About these data: all values are estimated by a machine-learned model of the named method and are neither calculated nor measured. Some random noise has been added.

We consider Fe at an interstitial site at the interface of Si(111) with an overlayer of YCu2 (remark: an idealized interface), for which the ML-r²SCAN segregation energy (minimum dopant energy over interface sites minus its energy within the semiconductor) is -2.4 eV.
In the case of vanadium substituting for Zn adjacent to an Au interstitial in InGaZnO4 (indium gallium zinc oxide) (#10, alloy in an ordered configuration), the complex binding energy (isolated defects minus complex) for neutral pair from neutral constituents from ML-HSE is about 0.93 eV.
In this work, the binding energy (positive if they attract) (between neutral defects) for B on Si's site next to interstitial Zn in diamond cubic Si (Fd-3m) at the ML-HSE level is 1.2 eV.
Result for the Si–vacancy complex (Si_Zn–V_Se) in cubic ZnSe, ML-HSE level, binding energy (positive if they attract) (between neutral defects): about 1.8 eV.
Method: ML-HSE; property: Eb (> 0 is attractive) for neutral pair from neutral constituents; structure: the (Va_B + Ni_B) complex in zinc-blende BAs; value: about 1.86 eV.
